Estimates, from a fitted model

For each compound: ML-estimated c-axis length [Å]; ML-estimated highest phonon frequency [cm^-1]
Al2P2.9Sb0.1H3O9 (P63/m, #176) is 8.83, 2100
GdSn2Ag2 (I4/mmm) is 12.79, 200
Er2CoIr5Si2 (P4/mbm) is 4.198, 390
Lu1 Ni1 Sb2 (P4/nmm, #129) is 8.88, 210
Cl9 Cs3 V2 (P63/mmc, #194) is 11.81, 370
TmFe11Ta (I4/mmm) is 5.34, 350
Al1 K1 Na6 O6 (R-3m, #166) is 10.45, 690
Sr2MnGaO5.32F0.68 (P4/mmm, #123) is 13.11, 720
Rh3Y5 (P4/ncc) is 8.75, 190
Al7 Au3 Sr1 (R-3c, #167) is 16.43, 340
Li1 Sb1 Si3 (I4mm, #107) is 12.84, 440
H8 N2 O8 Ti3 (P4bm, #100) is 5.19, 3000
Ni1.32Ba2Ca2Cu2.68O8.13 (P4/mmm, #123) is 9.35, 620
Na2.97K0.03CaMg3AlF14 (R-3m) is 16.96, 640
Ag1 Pr1 Se2 (R-3m, #166) is 10.26, 170
Ga1 Ge5 Nd1 Ni6 (P6/mmm, #191) is 8.02, 320
GdGaMn4 (P6/mmm) is 4.722, 310
Ba1 Mg2 N2 (P-3m1, #164) is 6.58, 500
Cu0.84InMn0.16Te2 (I-42d, #122) is 13.10, 200
Na0.99Fe0.3Gd0.7O2 (R-3m, #166) is 14.75, 580
MgSi4Ir (I4/mcm) is 8.10, 460
Al18 B8 Co2 Ti9 (P4/mbm, #127) is 6.69, 640
Ge1 O4 Ti1 (I41/amd, #141) is 6.96, 860
Ag2 F6 Ti1 (P-3m1, #164) is 7.62, 640